# Learned estimates of DFT results for possibly hypothetical materials

With ML-r²SCAN, we obtain for rhombohedral Tb2FeCo3 in #166 an ω$_p$ of 3.47 eV.
With ML-r²SCAN, we obtain for Ti2Cu2AuZn2 in R-3m an ω$_p$ of 2.99 eV.
With ML-r²SCAN, we obtain for Au$_4$PtLa$_6$ in P4/mmm an ω$_p$ of 3.77 eV.
With ML-r²SCAN, we obtain for O$_5$Au$_2$In$_2$ in Cmce an ω$_p$ of 1.37 eV.
Calculations on Y$_2$LaSbPSe$_5$ in Pmmm with ML-r²SCAN yield an ω$_p$ of 3.59 eV.
Calculations on Al$_2$La$_6$TeS$_3$ in C2/m with ML-r²SCAN+rVV10 yield an ω$_p$ of 2.09 eV.
Calculations on Al$_2$GaFe$_3$ in P321 with ML-r²SCAN yield an ω$_p$ of 2.60 eV.
With ML-r²SCAN, we obtain for ZnAu$_4$Y$_2$Ca in I4/mmm an ω$_p$ of 5.26 eV.
Calculations on AlAg$_2$Ni$_2$ in Cmmm with ML-r²SCAN yield an ω$_p$ of 5.58 eV.
With ML-r²SCAN, we obtain for SrMg$_2$Ag$_4$P$_6$Ru$_9$ in I4/mmm an ω$_p$ of 3.20 eV.
Calculations on PdRhZr$_4$ in Cmmm with ML-r²SCAN yield an ω$_p$ of 4.21 eV.
Calculations on NiCo$_3$Zr$_4$ in Pmm2 with ML-r²SCAN yield an ω$_p$ of 2.65 eV.
Calculations on Zn$_5$MgSr$_2$ in Cmcm with ML-r²SCAN yield an ω$_p$ of 3.72 eV.
With ML-r²SCAN, we obtain for Pd$_6$Er$_2$YCa$_4$Ba$_2$ in I4/mmm an ω$_p$ of 2.93 eV.
Calculations on Fe$_3$SnTi$_2$ in Cmmm with ML-r²SCAN yield an ω$_p$ of 3.48 eV.
Calculations on Al$_2$LaC$_2$ in P-3m1 with ML-r²SCAN yield an ω$_p$ of 4.33 eV.